# Output of a DFT surrogate for known or invented materials (not simulated directly)

We ran ML-r2SCAN on monoclinic C6Nb2P3Ta5V5 [C2/c, No. 15] and found that its predicted energy band gap is 0.0 eV.

We ran ML-r2SCAN with HSE06 band edges on the β-Ga2O3(001)–ZrNi3 interface (remark: this method failed a lab check) and found that its E_c − E_F at the interface is 0.1 eV.

We ran ML-r2SCAN on a learned potential's paths on aluminum vacancy migration in tetragonal Ag6Al2La [P4/mmm, No. 123] (path: the easiest) and found that its migration barrier is 1.1 eV.

We ran ML-r2SCAN, quasi-harmonic to first order on cubic Ac3As4Au3 [I-43d, No. 220] and found that its average linear CTE at room temperature (r2SCAN) is 16 ppm/°C.

We ran ML-r2SCAN on rhodium containing dissolved vanadium at 550 kelvin and found that its free energy change per solute atom on segregation from the bulk to grain boundaries is -0.1 eV.

We ran ML-r2SCAN on hexagonal B5Hf3Tl [P-6m2, No. 187] and found that its G-modulus is 117 GPa.

We ran ML-r2SCAN on a (010) slab of orthorhombic BiRuS [Pbca, No. 61] and found that its valence band maximum below the vacuum level is 4.6 eV.

We ran ML-r2SCAN with HSE06 band edges on the Ge(110)–Ta3B4 interface (remark: this method failed a lab check) and found that its E_c − E_F at the interface is 0.5 eV.

We ran ML-r2SCAN+U on triclinic CrF5Pd [P-1, No. 2] and found that its incompressibility is 47 GPa.

We ran ML-r2SCAN+rVV10 with HSE06 band edges on Te2O5(100) [P21] on a SiC2N4(111) [Pn-3m] substrate and found that its band offset VBM(Te2O5) − VBM(SiC2N4) is -1.1 eV.

When a film of TiAl(101) on rutile-type RuO2(101) is calculated with ML-r2SCAN+rVV10 (remark: this method failed a lab check), the work of separation (WoS) is 5.0 J m-2.

When Ga2O3(100) [C2/m] on top of RbTmS2(10-14) [R-3m] is calculated with ML-r2SCAN+rVV10 (remark: this method failed a lab check), the work of interfacial separation is 0.7 J m-2.